Estimates for ideal, clean interfaces

R-3m Ge4As2Te7(0001) on P41212 SiO2(001) by ML-estimated r²SCAN+rVV10 → work of separation per unit area 0.65 J m⁻²
hexagonal YSi2(10-11)/Li2CeP2(0001) by ML-estimated r²SCAN+rVV10 (remark: this method failed a lab check: work of separation) → work of separation per unit area 0.73 J m⁻²
ThCl4(101)/cubic CdS(110) by ML-estimated r²SCAN+rVV10 → work of separation per unit area 0.39 J m⁻²
TiAl(101)–MoO2(100) interface by ML-estimated r²SCAN+rVV10 (remark: this method has passed no lab check, and failed one on pairs that react) → interface separation energy 2.8 J m⁻²
In(110)/AlInN2(010) [wurtzite (10-10)] by ML-estimated r²SCAN+rVV10 (remark: this method failed a lab check: work of separation) → work of separation per unit area 1.6 J m⁻²
La(111)–LaOBr(001) interface by ML-estimated r²SCAN+rVV10 (remark: this method failed a lab check: a work of adhesion's change between two substrates) → interface separation energy 0.59 J m⁻²
MgB2(0001)/SrSe(100) by ML-estimated r²SCAN+rVV10 (remark: this method failed a lab check: work of separation) → work of separation per unit area 0.85 J m⁻²
Pm-3m TmAu(110) on I-43d Sc4C3(110) by ML-estimated r²SCAN+rVV10 (remark: this method failed a lab check: work of separation) → work of separation per unit area 2.23 J m⁻²
Fe3Si(110)/BaO(100) by ML-estimated r²SCAN+rVV10 (remark: this method failed a lab check: work of separation) → work of separation per unit area 1.27 J m⁻²
Nd(0001)/TiAl3(001) by ML-estimated r²SCAN+rVV10 → work of separation per unit area 2.7 J m⁻²
P41212 Ti5Si4(100) on R-3m NaErS2(0001) by ML-estimated r²SCAN+rVV10 (remark: this method failed a lab check: work of separation) → work of separation per unit area 1.2 J m⁻²
Sc3InN(111)/SiC(111)B [F-43m] by ML-estimated r²SCAN+rVV10 (remark: this method failed a lab check: work of separation) → work of separation per unit area 4.47 J m⁻²
Rb2PtC2(10-10)/Cu3TaS4(100) by ML-estimated r²SCAN+rVV10 → work of separation per unit area 0.83 J m⁻²
Ag(110)/YH2(110) by ML-estimated r²SCAN+rVV10 → work of separation per unit area 1.64 J m⁻²
TiP2S6(110)/K2PtCl4(001) by ML-estimated r²SCAN+rVV10 → work of separation per unit area 0.2 J m⁻²
ScPd3(100)/Hf2Si(001) by ML-estimated r²SCAN+rVV10 → work of separation per unit area 4.78 J m⁻²
ZrOS(100)/AgLaOS(102) by ML-estimated r²SCAN+rVV10 → work of separation per unit area 1.57 J m⁻²
NiAl(110)–B-terminated AlB2(0001) interface by ML-estimated r²SCAN+rVV10 (remark: this method has passed no lab check, and failed one on pairs that react) → interface separation energy 3.17 J m⁻²
TaN(11-20) [P-62m]/SrTl(100) by ML-estimated r²SCAN+rVV10 → work of separation per unit area 2.67 J m⁻²
YPt3(110)/ZnCl2(010) by ML-estimated r²SCAN+rVV10 (remark: this method failed a lab check: work of separation) → work of separation per unit area 1.58 J m⁻²
tetragonal YSi2(001)/Pa(110) by ML-estimated r²SCAN+rVV10 → work of separation per unit area 3.03 J m⁻²
Ce(111) on YOF(0001) (rhombohedral oxyfluoride structure) by ML-estimated r²SCAN+rVV10 (remark: this method failed a lab check: a work of adhesion's change between two substrates) → interface separation energy 0.8 J m⁻²
Ni(001)–B-terminated ZrB2(0001) interface by ML-estimated r²SCAN+rVV10 (remark: this method has passed no lab check, and failed one on pairs that react) → interface separation energy 5.54 J m⁻²
ZrSi2(010)/NaF(100) by ML-estimated r²SCAN+rVV10 (remark: this method failed a lab check: work of separation) → work of separation per unit area 0.64 J m⁻²